the VPt2/ZnO(10-10) contact was studied in ML-r2SCAN with HSE06 band edges (remark: this method failed a lab check), where its Ec − EF at the interface equals -0.11 eV. Within ML-r2SCAN with HSE06 band edges, RuB2 on InAlAs2(001) (remark: this method failed a lab check) is found to have an Ec − EF at the interface of 0.52 eV. the Sc3RuC4/InAlAs2(110) contact was studied in ML-r2SCAN with HSE06 band edges (remark: this method failed a lab check), where its Ec − EF at the interface equals 0.30 eV. the CrSi/Si(111) contact, with Be segregated at the interface was studied in ML-r2SCAN with HSE06 band edges (remark: this method failed a lab check), where its Ec − EF at the interface equals 0.51 eV.